Estimates for ideal, clean interfaces

- hexagonal SrAg₅(10-10) on a tetragonal CuAu(001) substrate: ML-predicted r²SCAN+rVV10 work of separation 2.5 J/m²
- L10 MnPt(110) on a half-Heusler HoNiSb(110) substrate: ML-predicted r²SCAN+rVV10 (remark: this method failed a lab check: work of separation) work of separation 2.7 J/m²
- W(110) on NaTaO3(001) (orthorhombic perovskite structure): ML-predicted r²SCAN+rVV10 (remark: this method failed a lab check: a work of adhesion's change between two substrates) work of separation 1.84 J/m²
- B2 ErMg(110) on a CrB-type NiB(111) substrate: ML-predicted r²SCAN+rVV10 work of separation 3.37 J/m²
- P21/c Pd7Se2(10-1) on I4/mmm Sr2ZnN2(001): ML-predicted r²SCAN+rVV10 (remark: this method failed a lab check: work of separation) work of separation 1.39 J/m²
- R-3m RbDyO2(10-14) on I4/mmm Bi2O2Se(101): ML-predicted r²SCAN+rVV10 work of separation 0.75 J/m²
- P-62m CaP(10-10) on Cmcm La3TaO7(001): ML-predicted r²SCAN+rVV10 work of separation 1.45 J/m²
- hexagonal K₃Bi(10-10) on a tetragonal CuAlSe₂(101) substrate: ML-predicted r²SCAN+rVV10 work of separation 0.58 J/m²
- cubic Laves phase NdPt₂(111) on an AlB2-type ThNi₂(10-11) substrate: ML-predicted r²SCAN+rVV10 work of separation 3.25 J/m²
- F-43m GaSb(110) on I-42d CuGaS2(110): ML-predicted r²SCAN+rVV10 work of separation 0.53 J/m²